an ML model of a dielectric-dependent hybrid + spin-orbit coupling predicts that the β-Ga1.75In0.25O3/β-AlGa0.5In0.5O3 heterojunction (substrate: β-AlGaO3(010)) (remark: this method failed a lab check) has a valence band offset of the first layer with respect to the second layer of 0.0 eV.